Estimated by a model fitted to DFT

| formula | functional | remark | result |
|---|---|---|---|
| P3121 BaZnO2(01-12) on I-4 ZnIn2Te4(100) | ML-estimated r2SCAN+rVV10 | - | work of separation per unit area 0.51 J/m2 |
| P213 RhSi(100) on P63/mmc Ru(0001) | ML-estimated r2SCAN+rVV10 | - | work of separation per unit area 4.12 J/m2 |
| SiO2 (001) [I-42d] on an Ag2O3 (010) substrate | ML-estimated r2SCAN+rVV10 | - | work of separation per unit area 1.98 J/m2 |
| Pm-3m CuAu3(100) on Pm-3m HfIr3(110) | ML-estimated r2SCAN+rVV10 | - | work of separation per unit area 3.98 J/m2 |
| NdCd (110) on an Ir3Si4 (100) substrate | ML-estimated r2SCAN+rVV10 | - | work of separation per unit area 2.71 J/m2 |
| Ti2InN (0001) on a MnPt (110) substrate | ML-estimated r2SCAN+rVV10 | - | work of separation per unit area 4.57 J/m2 |
| Ni3Si (100) on a Mg2SiO4 (010) substrate | ML-estimated r2SCAN+rVV10 | this method failed a lab check: work of separation | work of separation per unit area 1.51 J/m2 |
| SrO (110) covered by CuPd (110) | ML-estimated r2SCAN+rVV10 | this method failed a lab check: a work of adhesion's change between two substrates | interface separation energy 1.51 J/m2 |